These calculated values have been blurred a little, so none is exact.

With exchange and correlation described by approximate HSE06 hybrid DFT, the association energy (Fermi energy at mid-gap, isolated defects minus complex) for a lithium–silicon defect pair (LiZn–SiGa) in monoclinic indium gallium zinc oxide (InGaZnO$_{4}$) (P2/m, ordered alloy) is 0.85 eV.
Here the association energy (Fermi energy at the conduction band edge, isolated defects minus complex) for a manganese–gallium defect pair ($\mathrm{Mn_{Ga}}$–$\mathrm{Ga_{i}}$) in gallium mononitride (GaN) (remark: Mn_Ga–Ga_i(+1) has rearranged away from the named sites) is given by approximate HSE06 hybrid DFT as 2.17 eV.
Note that the approximate r2SCAN meta-GGA association energy (($\mathrm{C_{O}}$–$\mathrm{Ge_{In}}$)$^{+3}$ from $\mathrm{C_{O}}^{+2}$ + $\mathrm{Ge_{In}}^{+1}$, isolated defects minus complex) for C on O's site next to Ge on In's site in bixbyite In2O3 (Ia-3) is about 0.98 eV.
With approximate r2SCAN meta-GGA, the association energy (($\mathrm{Cd_{Ga}}$–$\mathrm{Zn_{Ga}}$)$^{-2}$ from $\mathrm{Cd_{Ga}}^{-1}$ + $\mathrm{Zn_{Ga}}^{-1}$, isolated defects minus complex) for a cadmium–zinc defect pair (CdGa–ZnGa) in gallium monophosphide (GaP) is about -0.6 eV.
